crystal	symmetry	functional	interband ε2 at 1.5 eV
trigonal Nb2Se3	P3m1	ML-r2SCAN+rVV10	9.0
tetragonal Ti2Sn9Pd	P4/mmm	ML-r2SCAN	43.0
hexagonal Ti4Cu3	P6/mmm	ML-r2SCAN	32.0
monoclinic ZnCuIr4Pt2	P2/m	ML-r2SCAN	40.5
tetragonal Sn5Bi3	I4/mcm	ML-r2SCAN+rVV10	49.0
Zr2CrGa2CuAl2	P-4m2	ML-r2SCAN	24.3
monoclinic HfNb5N6	C2/m	ML-r2SCAN	19.2
monoclinic Sr4Si3	C2/m	ML-r2SCAN	9.5